| Compound | Symmetry | Method | Phonon-limited resistivity at 300 K [μΩ cm] |
|---|---|---|---|
| Co2Al3CrY3 | P-62m | ML-DFT-r2SCAN | 85 |
| Sc11Co4In9 | Cmmm | ML-DFT-r2SCAN | 54 |